A fitted model's guesses (not simulated directly):

Si0.71Ba0.21Al0.08O1.361N0.259 glass was studied in ML-DFT (r2SCAN) (remark: a learned potential made the glass), where its static dielectric constant equals 8.

Within ML-DFT (r2SCAN), trigonal FePd2(0001) surface in #164 is found to have a work function of 4.7 eV.

Within ML-r2SCAN+rVV10, As36Sb13Te51 glass (remark: a learned potential made the glass) is found to have a density of 5.5 g/cm³.

Within ML-HSE06 on a learned potential's paths, vacancy-mediated F self-diffusion in orthorhombic RbCdRhF6 in #74 (ion charge: 2, path: the easiest) is found to have a migration barrier of 0.5 eV.

Within ML-r2SCAN+rVV10, 89.8SiO2-7Al2O3-3.2MgO glass (mol%) (remark: a learned potential made the glass) is found to have a formation energy of -3.0 eV/atom.

monoclinic K5PaS5 in #12 (at 300 K) was studied in ML-DFT (r2SCAN), where its isotopically pure lattice thermal conductivity equals 1.9 W/(m K).

Within ML-hybrid DFT (HSE06), Si2BO4N in P63/m is found to have a predicted band gap of 6.9 eV.

Within ML-r2SCAN+rVV10, Sc3SiTe2 in Ibca is found to have an energy of formation of -1.2 eV per atom.

Within ML-r2SCAN+rVV10, Pb(111)/Y2SiO5(001) (remark: this method failed a lab check) is found to have a work of separation of 0.6 J/m².

triclinic Ga3CuAg3Te4AsSe4(11-1) surface in #2 (from the bulk band edges) was studied in ML-DFT (r2SCAN), where its ionization potential equals 5.2 eV.

Within ML-DFT (r2SCAN), SrRuGa4 in Pmma is found to have a plasma frequency of 3.8 eV.

Within an ML model of the study of adsorption in HSE06 (starting from r2SCAN's structures), hexagonal Cr4HfTe5(10-10) surface in #187 is found to have an adsorption energy of O by HSE06 of -1.4 eV.